Machine-learning estimates, not calculations

Ni₂B(110) [I4/mcm] on top of Ti₂N(110) [P4₂/mnm] | surrogate r2SCAN+rVV10 | work of separation: 4.97 J/m²
Ru₅Si₃(010) [Pbam] on top of Mg(0001) [P6₃/mmc] | surrogate r2SCAN+rVV10 | work of separation: 2.81 J/m²
P63/mmc Ti3Al(10-10) on Imm2 Cu2GeTe3(121) | surrogate r2SCAN+rVV10 | work of separation: 2.96 J/m²
ScAl₃(100) [Pm3̄m] on top of La₄Ti₃O₁₂(0001) [R3̄] | surrogate r2SCAN+rVV10 (remark: this method failed a lab check: work of separation) | work of separation: 1.2 J/m²
R3m NiS(11-20) on Fm-3m YB12(100) | surrogate r2SCAN+rVV10 | work of separation: 2.16 J/m²
Pm-3m ScAl3(100) on Pm-3m TiTc(100) | surrogate r2SCAN+rVV10 | work of separation: 4.61 J/m²
Yb(100) [Fm3̄m] on top of SbI₃(101̄1) [R3̄] | surrogate r2SCAN+rVV10 (remark: this method failed a lab check: work of separation) | work of separation: 1.75 J/m²
PtCoO₂(112̄0) [R3̄m] on top of Fe(110) [Im3̄m] | surrogate r2SCAN+rVV10 | work of separation: 3.23 J/m²
K₂Pt(110) [Fm3̄m] on top of CuI(110) [F4̄3m] | surrogate r2SCAN+rVV10 | work of separation: 0.67 J/m²
Mo₃B₂(100) [P4/mbm] on top of PdTe(101̄1) [P6₃/mmc] | surrogate r2SCAN+rVV10 | work of separation: 2.9 J/m²
Fm-3m Th(111) on Pnnm RuSb2(010) | surrogate r2SCAN+rVV10 (remark: this method failed a lab check: work of separation) | work of separation: 2.46 J/m²
Cu3Au(111) on TiC(001) (rock salt structure) | surrogate r2SCAN+rVV10 (remark: this method has passed no lab check, and failed one on pairs that react) | work of separation: 2.14 J/m²
YbPd(111) [Pm3̄m] on top of YCu₅(112̄1) [P6/mmm] | surrogate r2SCAN+rVV10 | work of separation: 2.77 J/m²
LiPd(101̄0) [P6̄m2] on top of Zr₃AlN(001) [Cmcm] | surrogate r2SCAN+rVV10 | work of separation: 3.38 J/m²
Be(0001) [P6₃/mmc] on top of PrMg(111) [Pm3̄m] | surrogate r2SCAN+rVV10 | work of separation: 2.31 J/m²
GaSb(100) [F4̄3m] on top of BaSnO₃(110) [Pm3̄m] | surrogate r2SCAN+rVV10 | work of separation: 1.17 J/m²